Machine-learning estimates for possibly hypothetical materials (not first-principles results)

CaMgAsCl (R-3m) by ML-r2SCAN+rVV10 -> m_n* parallel to the (001) plane 0.35 m₀
Li6SrBr2Cl6 (P21/c) by ML-r2SCAN shifted to the HSE06 gap -> ideal solar conversion efficiency of a 0.5 micron thick PV cell without phonon-assisted absorption 0.0 %
CaAgP (P63/mmc) by ML-DFT-r2SCAN -> elastic modulus c12 66 GPa
rhombohedral F6MgMn (R-3) by ML-DFT-HSE06 -> birefringence 0.013
tetragonal Ba3P4Sb2 (P4/n) by ML-DFT-HSE06 -> estimated SOC-corrected band gap 1.07 eV
amorphous In53P26Sn21 oxide by ML-r2SCAN+rVV10 (remark: a learned potential made the glass) -> mean cationic coordination number ⟨CN⟩ 5.30
KEuGeSe4 (P21), at 300 K by ML-DFT-r2SCAN -> heat-capacity-weighted anharmonic phonon linewidth as a percentage of frequency 3.68
melt-quenched amorphous GeO2-Nb2O5-SiO2 (molar ratio 77.4:7.5:15.1) by ML-r2SCAN with HSE06's shift (remark: a learned potential made the glass; this method failed a lab check) -> n(633 nm) 1.666
orthorhombic Cu5Pt (Amm2) by ML-DFT-r2SCAN -> volume dependence of the magnetic moment, ∂ln m/∂ln V 1.34
rhombohedral AgIrO2 (R-3m), at 300 K by ML-DFT-r2SCAN -> frequency ω at which the normalized cumulative κ_L reaches 50% 106 cm-1
monoclinic AsBrCa4S2 (P2/m) by ML-r2SCAN+rVV10 -> gap to the next-higher conduction band 0.29 eV
monoclinic Mg2O7V2 (C2/c) by ML-r2SCAN shifted to the HSE06 gap -> direct absorption onset at α = 1 μm⁻¹ 4.78 eV